Calculated results with some random noise added

crystalline InGaZnO4, with Ga and Zn ordered in rows, Sn substituting for In next to a vacant O site by approximate HSE06 -> reaction energy gain for Sn_In(+1) + v_O(0) → Sn_In–v_O(+1) -0.18 eV
hexagonal La2O3, vacancy of La next to a vacancy of O by approximate HSE06 (remark: v_La–v_O(-5) may not be converged) -> position of the -3/-5 level above the VBM 4.87 eV
wurtzite ZnO, H at an interstitial site next to one Ga atom in place of a host Zn atom by approximate HSE06 -> binding energy (positive if they attract) (Fermi level at mid-gap) -0.34 eV
monoclinic HfO2, Ca on Hf's site next to Ti on Hf's site by approximate HSE06 (remark: the host may rearrange around Ca_Hf–Ti_Hf(+2); the host may rearrange around Ca_Hf–Ti_Hf(+1)) -> E(+2/+1) − E_VBM 0.43 eV
sphalerite ZnTe, nearest-neighbor pair of chlorine substituting for tellurium and chlorine on the tellurium site by approximate HSE06 (remark: the host may rearrange around Cl_Te–Cl_Te(-2); the host may rearrange around Cl_Te(-1)) -> binding energy for E_F pinned at the conduction band's bottom 0.46 eV
monoclinic ZrO2, niobium on the zirconium site next to an extra, interstitial fluorine atom by approximate HSE06 (remark: Nb_Zr–F_i(+2) can rearrange into a lower defect; Nb_Zr–F_i(+2) is lower with its parts further apart; Nb_Zr–F_i can rearrange into a lower defect; the host may rearrange around Nb_Zr–F_i(+2); F_i(+1) can rearrange into a lower defect; F_i can rearrange into a lower defect) -> binding energy (positive if they attract) (Nb_Zr(+1) + F_i(+1) → Nb_Zr–F_i(+2)) -0.36 eV
wurtzite BeO, interstitial H next to interstitial H by approximate HSE06 -> reaction energy gain for H_i(+1) + H_i(+1) → H_i–H_i(+2) -0.82 eV
quartz-type GeO2, interstitial N atom in charge state -1 by approximate r2SCAN -> long-range migration barrier (in all three dimensions) 1.68 eV
w-AlN, Ga_Al-Li_Al complex by approximate HSE06 -> E_C − ε(+1/0) 4.94 eV
zircon, ZrSiO4, Al_Si-Al_Si complex by approximate HSE06 (remark: Al_Si–Al_Si(+2) can rearrange into a lower defect; the host may rearrange around Al_Si–Al_Si(+2)) -> complex binding energy for total charge +2 0.75 eV
4H-SiC (P63mc), vacancy of Si next to interstitial F by approximate HSE06 (remark: v_Si–F_i(+1) can rearrange into a lower defect; v_Si–F_i can rearrange into a lower defect; v_Si can rearrange into a lower defect) -> energy gain upon v_Si(0) + F_i(+1) → v_Si–F_i(+1) 4.06 eV
wurtzite GaN, In_Ga substitutional defect and the Li interstitial side by side by approximate HSE06 -> binding energy (positive if they attract) (between neutral defects) -0.33 eV
cubic Sc2O3 (Ia-3), complex of Si at a Sc site and a vacancy on the O site by approximate HSE06 -> ε(+1/-1) above the valence band maximum 5.09 eV
Hf0.5Zr0.5O2 in hafnia's polar orthorhombic form, with Hf and Zr in alternate (001) planes, W at a site normally held by Hf paired with substitutional La on the Hf site at nearest-neighbour distance by approximate HSE06 (remark: the host may rearrange around La_Hf(+2)) -> binding energy (positive if they attract) (Fermi level at the host's own trapped hole's level) -0.11 eV
α-Al2O3, first-neighbour pair formed by a single Cu interstitial and a single Ga atom replacing Al by approximate HSE06 -> neutral-state association energy 1.21 eV
bixbyite In2O3, F on O's site next to N on O's site by approximate HSE06 -> transition level for +3/+2 relative to the VBM 0.57 eV
zinc-blende AlAs, substitutional Si on the Al sublattice next to Si on the Al site by approximate HSE06 -> location of ε(+2/0) above the valence band edge 1.7 eV
BN (F-43m), C on N's site next to a vacancy of N by approximate HSE06 (remark: C_N–v_N can rearrange into a lower defect) -> (+1/0) level measured from the valence band maximum 1.39 eV
cubic GaAs, vacancy left by a missing As atom paired with Sn at a site normally held by Ga at nearest-neighbour distance by approximate HSE06 (remark: Sn_Ga–v_As can rearrange into a lower defect; v_As can rearrange into a lower defect) -> charge-conserving binding energy for Sn_Ga(+1) + v_As(+1) → Sn_Ga–v_As(+2) 0.6 eV
diamond-cubic Ge (Fd-3m), Si on the Ge site paired with interstitial Li by approximate HSE06 -> binding energy with pair and constituents neutral -0.24 eV
silicon, He_int [0] by approximate HSE06 -> migration barrier (in all three dimensions) 0.8 eV
bixbyite Y2O3, complex of F on the O site and an extra, interstitial O atom by approximate HSE06 (remark: the host may rearrange around F_O–O_i(+1)) -> binding energy of the +1 complex 0.23 eV
monoclinic Ga2O3, S-on-O substitution as a nearest neighbour of F occupying one O site by approximate HSE06 -> binding energy of the pair in charge state +1 -0.15 eV
zinc-blende InP, P on In's site next to Se on P's site by approximate HSE06 (remark: at or just beyond a band edge in HSE06) -> thermodynamic +3/+2 level above the valence band -0.6 eV
rock-salt MgO, vacancy on the Mg sublattice with a vacancy left by a missing Mg atom as its nearest neighbour by approximate HSE06 -> pair binding energy (v_Mg(-1) + v_Mg(-1) → v_Mg–v_Mg(-2)) 0.83 eV
fluorite CaF2, vacant Ca site and a vacancy left by a missing Ca atom on neighbouring sites by approximate HSE06 (remark: v_Ca–v_Ca(-4) may not be converged) -> pair binding energy for a Fermi level at the conduction band's bottom -1.84 eV
cubic ZnSe, Li occupying one Zn site as a nearest neighbour of one N atom in place of a host Se atom by approximate HSE06 -> neutral-state association energy 0.66 eV